Here, Tl2AgTe3I has an ML-estimated bandgap of 0.81 eV.
Here, VCu(AsS3)2 has an ML-estimated bandgap of 0.91 eV.
Here, Si0.6Mo0.4S2 has an ML-estimated bandgap of 5.22 eV.
Here, SrTi0.65Zr0.35O3 has an ML-estimated bandgap of 3.43 eV.